Provenance: each value below was estimated by a machine-learned model emulating the named method, and none was calculated or measured. Some random noise has been added.

For a complex of one Sb atom in place of a host N atom and Ge on the B sublattice at nearest-neighbour separation in BN (P63/mmc) (remark: all defects neutral), the binding energy expected from estimated HSE06 is 1.8 eV.
Within the estimated HSE06 approximation, the pair binding energy for a single Ta atom replacing W and the Ta_W substitutional defect in adjacent positions in the WSe2 (P63/mmc) lattice (remark: all defects neutral) takes the value -0.04 eV.
Within the estimated HSE06 approximation, the neutral binding energy (referenced to the two isolated neutral defects, positive if pairing is favoured) for the Sb-on-Si substitution directly beside a vacancy left by a missing N atom in Si3N4 takes the value 3.8 eV.
The estimated HSE06 prediction for the binding energy (separated minus paired, all defects neutral) of the Ta_i defect as a nearest neighbour of an extra Fe atom between lattice sites in α-Al2O3 is 0.2 eV.
For the nearest-neighbour pair of the Zn-on-Ti substitution and interstitial Ag in rutile TiO2 (remark: all defects neutral), the pairwise binding energy at the estimated HSE06 level of theory is 3.5 eV.
